Surrogate-model predictions

[estimated r2SCAN+rVV10] δ-ZnCl2 (010) deposited on orthorhombic scandium(III) sulfide (001): interface separation energy = 0.81 J/m²